Predictions of a model fitted to DFT for materials that may not exist.

At the ML-HSE06 level, monoclinic magnesium cadmium palladium oxide Mg3CdPdO6 (space group C2) shows a predicted VBM–CBM gap of 3.2 eV.